Machine-learning estimates, not calculations

| formula | functional | remark | work of separation W_sep [J/m2] |
|---|---|---|---|
| P-3m1 MgI2(0001) on P21/m HfSe3(10-1) | ML-r²SCAN+rVV10 | - | 0.22 |
| NiAs-type rhodium monotelluride (10-10)/titanium dioxide (112) [I41/amd] | ML-r²SCAN+rVV10 | this method failed a lab check: work of separation | 0.26 |
| hexagonal close-packed osmium(0001)/body-centered cubic niobium(110) | ML-r²SCAN+rVV10 | - | 5.69 |
| cubic zirconium dodecaboride (111)/cubic silicon(100) | ML-r²SCAN+rVV10 | this method failed a lab check: work of separation | 3.11 |
| cubic Laves phase PrMg2(111)/MgCu2-type ZrW2(111) | ML-r²SCAN+rVV10 | - | 3.34 |
| B1 neodymium antimonide (100)/rutile-type ruthenium dioxide (101) | ML-r²SCAN+rVV10 | - | 2.09 |
| P6/mmm TiB2(0001) on R-3m TlSbTe2(11-20) | ML-r²SCAN+rVV10 | this method failed a lab check: work of separation | 2.63 |
| tetragonal tellurium dioxide (110)/hexagonal lead iodide (0001) [4H polytype] | ML-r²SCAN+rVV10 | - | 0.2 |